Estimates, from a fitted model

# ML-estimated energy gap [eV]; ML-estimated hardness [HV]; ML-estimated bulk modulus B [GPa]; ML-estimated highest optical mode frequency [cm⁻¹]; ML-estimated thermal conductivity [W/(cm K)]
NaMgO2 | 4.25 420 91 643 0.081
Al2GeO5 | 7.10 1100 155 985 0.085
TiSe1.75O0.25 | 0.07 200 41.6 444 0.0215
Sc2CN3 | 2.86 1000 125 1807 0.085
Li2S0.92Se0.08 | 4.13 210 39.8 421 0.071
Cs3Bi1.64Sb0.36Br9 | 2.51 58 12.9 201 0.00233
Al0.38Ga0.62P | 2.36 800 88 445 0.286
Y0.95Nd0.05O0.7H1.6 | 2.80 729 86 1371 0.0279
MgSnP2 | 1.92 490 63 370 0.078
Sr0.6Ba0.4HCl | 4.64 140 37.2 842 0.0140
PtBr4 | 1.27 110 16.3 250 0.0139
Ba2.85Pb0.15Bi2TeO9 | 2.31 450 100 669 0.0105
Sr3P6N8Se6 | 3.54 517 54 1093 0.0294
CsSmCdS3 | 3.11 190 29.0 307 0.0102
Ge0.34Te0.2Pb0.66Se0.8 | 0.50 100 39.7 167 0.00463
K2SeI6 | 1.32 63 14.0 191 0.00497
RbTa0.8Nb0.2O3 | 3.46 629 107 795 0.0283
Gd0.8Y0.2VO4 | 3.66 626 125 886 0.069
B0.85SeN0.15 | 2.41 440 23.6 1430 0.066
Mn1.95Cd0.05In2O7 | 2.11 1300 236 722 0.0432
Ag2Sc2SeS3 | 1.74 190 69 337 0.0098
In0.39Ga0.61As | 0.88 516 67 261 0.087
Cu2.214Zn0.935Si0.05Sn0.969Se4 | 1.04 260 62 303 0.0297
YBa0.4Sr0.6Co4S7 | 0.36 430 71 388 0.0177